Source of all values: a machine-learned model estimating the named method's output, not calculations or measurements. Some random noise has been added.

The ML-predicted HSE06 data give the binding energy (cost of moving the two defects far apart, all species neutral) for a single Mg atom replacing C and a single Bi atom replacing C side by side in diamond as about 7.6 eV.
We consider Ba substituting for Si paired with an interstitial Co atom at nearest-neighbour distance in hafnon, HfSiO4 (remark: all defects neutral), for which the ML-predicted HSE06 pairwise binding energy is about 6.97 eV.
With ML-predicted HSE06, the binding energy for the 1NN complex of the H interstitial with Si on the Sb sublattice in GaSb (F-43m) (remark: all defects neutral) is about 1.03 eV.
Our ML-predicted HSE06 estimate of the defect-pair binding energy (all species neutral, positive for attraction) for a pair of adjacent defects in Si2N2O (Cmc21) comprising the Te_O substitutional defect and one Sc atom in an interstitial position is 0.1 eV.
Turning to the nearest-neighbour pair of substitutional Te on the O site and a single Ni atom replacing Zr in monoclinic ZrO2, the ML-predicted HSE06 association energy (energy released on pairing, with all species neutral) amounts to 3.45 eV.
The neutral binding energy (referenced to the two isolated neutral defects, positive if pairing is favoured) that ML-predicted HSE06 assigns to one Cd atom in place of a host Al atom and Sr substituting for Al in adjacent positions in the Al2O3 (C2/m) lattice is about 0.4 eV.
Our ML-predicted HSE06 estimate of the pair stabilization energy (energy saved by combining two neutral defects into a neutral complex) for the defect formed when an empty Sr lattice site captures interstitial F in SrTiO3 (I4/mcm) is about 0.67 eV.
The ML-predicted HSE06 number for the binding energy (cost of moving the two defects far apart, all species neutral) of N occupying one C site and Hf on the Si sublattice side by side in 3C-SiC is 1.3 eV.
The short answer is that the ML-predicted HSE06 complex binding energy (sum of the two neutral formation energies minus that of the neutral pair) for the first-neighbour pair formed by the Ru_Zn substitutional defect and an interstitial Ta atom in wurtzite ZnO is 3.2 eV.
Modelling the S-on-N substitution as a nearest neighbour of Cl at an interstitial site in bulk hexagonal BN with ML-predicted HSE06, one finds that the binding energy (separated minus paired, all defects neutral) is about 4.9 eV.
If ML-predicted HSE06 is used for the 1NN complex of the V_Al defect with the P-on-O substitution in Al2O3 (R-3c), the resulting pair dissociation energy (energy needed to split the neutral pair into isolated neutral defects) is about 6.3 eV.
ML-predicted HSE06 | a pair of adjacent defects in rutile TiO2 comprising one Te atom in place of a host O atom and the Au_i defect (remark: all defects neutral) | pairwise binding energy | -0.5 eV
What does ML-predicted HSE06 give for the pair stabilization energy (energy saved by combining two neutral defects into a neutral complex) of a defect pair in MgO (Fm-3m) with the N-on-O substitution next to a single Bi atom replacing Mg? 4.99 eV.
Going by ML-predicted HSE06, the pairwise binding energy for the nearest-neighbour configuration of the Mo_i defect and the Sn vacancy in litharge-type SnO (remark: all defects neutral) should be about 2.1 eV.
With ML-predicted HSE06, the neutral complex binding energy for a pair of adjacent defects in zinc-blende ZnSe comprising a vacancy on the Se sublattice and a single Br atom replacing Se is about 0.97 eV.
